Surrogate-model predictions

formula & method & remark & work per unit area to separate the interface into two free surfaces [J m-2] \\
\hline
LiPd (10-10) covered by TiN (100) & ML-r²SCAN+rVV10 & - & 1.96 \\
AlF3 (0001) covered by YCu5 (10-10) & ML-r²SCAN+rVV10 & this method failed a lab check: work of separation & 1.55 \\
CrB4 (100) covered by MoC (10-11) & ML-r²SCAN+rVV10 & - & 4.55 \\
AgAlTe2 (110) covered by YNi2 (110) & ML-r²SCAN+rVV10 & this method failed a lab check: work of separation & 2.23 \\
P3121 IrGe4(0001) on Pbcn W2C(010) & ML-r²SCAN+rVV10 & - & 3.58 \\
CeO2 (110) covered by V3Si (110) & ML-r²SCAN+rVV10 & this method failed a lab check: work of separation & 3.46 \\
Sr3GeO (010) covered by TiSi2 (010) [Cmcm] & ML-r²SCAN+rVV10 & this method failed a lab check: work of separation & 1.53 \\
Cmcm VB(010) on R-3m LaCuO2(01-12) & ML-r²SCAN+rVV10 & this method failed a lab check: work of separation & 2.52 \\
P63/mmc Mg(0001) on Ima2 Ca2Al2O5(110) & ML-r²SCAN+rVV10 & this method failed a lab check: work of separation & 1.22 \\
Mo2GaC (0001) covered by Fe4N (110) & ML-r²SCAN+rVV10 & - & 4.85 \\
HfSe3 (001) covered by Sb2Te (0001) & ML-r²SCAN+rVV10 & this method failed a lab check: work of separation & 0.32 \\
PbF2 (111) covered by Ir4Si5 (100) & ML-r²SCAN+rVV10 & this method failed a lab check: work of separation & 0.95 \\
ScPd3 (110) covered by TaN (10-10) [P-6m2] & ML-r²SCAN+rVV10 & - & 2.38 \\
Pd2Si (10-10) covered by MgPd (110) & ML-r²SCAN+rVV10 & - & 2.78 \\
Na (110) covered by Ta2Ni (110) & ML-r²SCAN+rVV10 & - & 1.53 \\
Y2C (0001) covered by NiSi (001) & ML-r²SCAN+rVV10 & - & 2.92 \\